| Formula | Space group | Theory | Luminous transmittance T_lum for a 10 nm thin film [%] |
|---|---|---|---|
| InLa5Rh5SbY | P4/mmm | ML-r2SCAN | 26 |
| AuY2Zn5 | Cmcm | ML-r2SCAN | 35 |
| RhIrGa2 | P4/mmm | ML-r2SCAN | 28 |
| Dy3SeSi2V3 | R-3m | ML-r2SCAN | 26 |
| HfPr5Ta4 | P4/mmm | ML-r2SCAN | 23 |
| BiInLa2Ni | P4/mmm | ML-r2SCAN | 25 |
| NNbV2 | Immm | ML-r2SCAN | 17 |
| NiPd2Cu2Au | P4/mmm | ML-r2SCAN | 26 |